Learned estimates of DFT results for known or invented materials (not calculations)

crystal  space group  functional  ΔE_f [eV atom⁻¹]
Ca2PdF6  P42/mnm  ML-DFT-r2SCAN  -3.24
triclinic GeV2Te6  #2  ML-r2SCAN+rVV10  -0.31
LaSc5Zn5CoSnPd  Pmm2  ML-DFT-r2SCAN  -0.48
triclinic V2Mg2Se7  #2  ML-r2SCANh  -0.99